Fe₆GeB₂ [P-62m] by ML-r²SCAN => ρ0λ product 15.8 ×10⁻¹⁶ Ω m²